| crystal | space group | system | functional | lattice thermal conductivity in 100 nm grains [W/(m K)] |
|---|---|---|---|---|
| NdAl7N8 | Cm, monoclinic | at 300 K | ML-r²SCAN | 12 |